Machine-learning estimates, not calculations

Compound; Space group; System; Theory; Binding energy for neutral defects (positive = bound) [eV]
rutile TiO2; P42/mnm; vacancy of Ti next to interstitial Na; ML-predicted hybrid DFT (HSE06); 2.78